Machine-learning estimates, not calculations

At the ML-predicted HSE06 level, a single P atom replacing Ga adjacent to Se on the O sublattice in β-Ga2O3 (C2/m) (remark: shallow levels aren't counted) shows a transition level above valence band (+6/+4) of 0.34 eV.